Source of all values: a machine-learned model estimating the named method's output, not calculations or measurements. Some random noise has been added.

The ML-predicted r2SCAN+rVV10 result for the work of separation (relaxed, with the impurity staying on whichever surface gives the lower energy) of the Mo(110)/ζ-Fe2N-type Mo2C(101) boundary decorated with 5.9 H atoms per square nanometre (remark: this method has passed no lab check, and failed one on pairs that react) is about 3.8 J/m2.
Next is anti-CdI2-type Ta2C(01-12) coated with Zn(0001), with 8.8 Mg atoms per square nanometre at the boundary (remark: this method has passed no lab check, and failed one on pairs that react), where ML-predicted r2SCAN+rVV10 puts the interfacial work of separation at 1.79 J/m2.
Based on ML-predicted HSE06, the pair binding energy for the nearest-neighbour configuration of one Mn atom in place of a host Ge atom and a single Cu interstitial in GeO2 (P42/mnm) (remark: all defects neutral) is estimated at about 3.7 eV.
Our ML-predicted HSE06 estimate of the binding energy (cost of moving the two defects far apart, all species neutral) for the nearest-neighbour configuration of a single H interstitial and one Li atom in an interstitial position in SiGe is about 0.7 eV.
Evaluating the work of separation (relaxed, with the impurity staying on whichever surface gives the lower energy) for CuZn(110) bonded to CoSi(110) (FeSi structure) with a sheet density of 3.7e14 H atoms per cm² in between (remark: not checked against measurements) with ML-predicted r2SCAN gives 1.59 J/m².
Note on CuAu(101) in contact with WO2(100) (tugarinovite structure) across an interface containing H at 12.3 atoms per nm² (remark: this method has passed no lab check, and failed one on pairs that react): relaxed adhesion energy (work per area to split the interface, minimized over which surface keeps the impurity) with ML-predicted r2SCAN+rVV10 is 0.77 J/m².
The entry for the Na_Ge substitutional defect and the B_Ge substitutional defect in adjacent positions in the Ge lattice records the ML-predicted HSE06 association energy (energy released on pairing, with all species neutral) as 0.7 eV.
The short answer is that the ML-predicted HSE06 neutral complex binding energy for silicon with substitutional Ni on the Si site sitting right next to Ba at a site normally held by Si is 1.7 eV.
What does ML-predicted HSE06 give for the attachment energy (one extra neutral interstitial joining a neutral cluster, positive if bound) of the complex formed when a single Ni interstitial joins the vacancy-dopant cluster Sn4V in Si (Fd-3m)? 1.31 eV.
The table lists the ML-predicted r2SCAN dopant segregation energy (best interface site relative to the semiconductor interior, negative if the interface is preferred) for the amorphous Tm0.7Al0.3O0.91N0.39/SiGe3(001) heterointerface hosting a single Sn atom replacing Si (remark: an idealized interface; a learned potential made the glass) as -0.33 eV.
With the ML-predicted HSE06 functional, the neutral-pair binding energy (positive when the pair is more stable than its separate neutral parts) for the nearest-neighbour pair of S at a site normally held by O and interstitial Pt in HfSiO4 works out to 1.3 eV.
In the case of the Li_i defect next to a single Zn atom replacing Ga in Ga2O3 (C2/m), the pairing energy (isolated neutral defects minus neutral pair, positive if bound) from ML-predicted HSE06 is about 4.1 eV.
The interface segregation energy (lowest-energy interface site minus semiconductor bulk site) obtained with ML-predicted r2SCAN for Zn at a site normally held by Ge at the boundary between Ge(001) and a film of amorphous HfO2 (remark: an idealized interface; a learned potential made the glass) is about -0.4 eV.
